Estimates, from a fitted model

For each compound: ML-estimated Young's modulus [GPa]; ML-estimated formation enthalpy [eV atom⁻¹]; ML-estimated Debye temperature [kelvins]; ML-estimated average volume per atom [Å³]; ML-estimated modulus of rigidity [GPa]
O9Sr3W2: 130 -2.9 351 13.16 51
Pt5.47Rh0.53: 180 0.03 240 14.92 68
Se$_8$Zn$_2$Ge$_3$ (space group No. 161): 40 -0.48 203 25.6 15
Mo$_{0.71}$Mn$_{0.29}$: 260 0.02 408 14.57 100
Nb$_{0.98}$Ta$_{0.02}$H$_2$: 150 -0.26 470 7.91 57
TiZnNi$_2$As$_2$: 140 -0.58 333 14.55 53
BaPd$_7$: 120 -0.24 247 17.16 42
W$_{0.85}$Se$_{0.15}$: 250 0.01 281 16.25 90